Estimated by a model fitted to DFT

trigonal CdAs2O6 (10-12) covered by cubic Ta3Al2C (100)
functional: surrogate r2SCAN+rVV10
remark: this method failed a lab check: work of separation
work of separation: 2.96 J/m²

orthorhombic CaAg (001) covered by 3C-Ag (111)
functional: surrogate r2SCAN+rVV10
work of separation: 1.86 J/m²

P63/mmc Nb2GaC(0001) on R-3m AgScO2(01-12)
functional: surrogate r2SCAN+rVV10
remark: this method failed a lab check: work of separation
work of separation: 2.75 J/m²

orthorhombic CsCuO (100) covered by tetragonal TaO2 (100)
functional: surrogate r2SCAN+rVV10
remark: this method failed a lab check: work of separation
work of separation: 0.61 J/m²

rhombohedral PdCoO2 (01-12) covered by face-centered cubic Pd (111)
functional: surrogate r2SCAN+rVV10
work of separation: 2.27 J/m²

cubic FeNi3 (111) covered by hexagonal Y5Ge3 (0001)
functional: surrogate r2SCAN+rVV10
work of separation: 2.98 J/m²

cubic GaSb (110) covered by trigonal TiSe2 (0001)
functional: surrogate r2SCAN+rVV10
remark: this method failed a lab check: work of separation
work of separation: 0.28 J/m²

rhombohedral NaTmS2 (10-14) covered by B1 HoAs (100)
functional: surrogate r2SCAN+rVV10
remark: this method failed a lab check: work of separation
work of separation: 1.44 J/m²